Output of a DFT surrogate for possibly hypothetical materials.

According to ML-r2SCAN+rVV10, AsBi$_2$GaPt (Pmmm) has a fraction of incident sunlight absorbed by an opaque specimen of 35.3 %.
According to ML-DFT-r2SCAN, B$_4$PdTa (P6/mmm) has a ρλ along the worst axis of 18.2 ×10⁻¹⁶ Ω m².
According to ML-r2SCAN with spin–orbit coupling, Ag$_2$Al$_5$Li$_3$S$_{10}$ (I$\bar{4}$) has a SOC-corrected r2SCAN band gap of 3.35 eV.
At the ML-DFT-HSE06 level, the point defect $\mathrm{V_{Sr}}$ in As$_2$Mg$_2$Sr (P$\bar{3}$m1) (remark: further charges may be stable) shows a (0/-1) acceptor level below the conduction band of 1.91 eV.
According to ML-DFT-r2SCAN, Ru$_3$Ta$_4$V (I4/mmm) has an ε″ (interband, 0.5 eV) of 64.
According to ML-DFT-r2SCAN, Ag$_2$As$_8$Ir$_6$Mg$_3$Ni (P$\bar{4}$m2) has a crystal binding energy relative to isolated atoms of 4.37 eV per atom.
According to ML-r2SCAN+rVV10, Br$_6$CsMgRb$_3$ (F$\bar{4}$3m) has a cohesive energy with SOC of 3.05 eV per atom.
According to ML-DFT-r2SCAN, Br$_6$CuNa$_2$Rh (P$\bar{3}$m1) has a m*$_{DOS}$ (electrons) of 3.7 m0.
According to ML-r2SCAN+rVV10 with HSE06 band edges, the point defect $\mathrm{V_{H}}$ in H$_4$SY$_2$ (R$\bar{3}$m) (remark: further charges may be stable) has a (0/-1) acceptor level below the conduction band of 0.13 eV.
According to ML-DFT-r2SCAN, Ag$_3$BiS$_6$Zn$_2$ (C2/m) has an average phonon frequency of 150 cm⁻¹.
At the ML-DFT-r2SCAN level, LaAgSe2 (P212121) (at 300 K) shows a κ$_L$ along c of 0.69 W/(m·K).
According to ML-DFT-r2SCAN, AlCo$_6$Mo (P4/mmm) has a volume-specific absorption cross-section σ$_{abs}$/V of a small sphere in H₂O (700–1350 nm) of 2.60 μm²/μm³.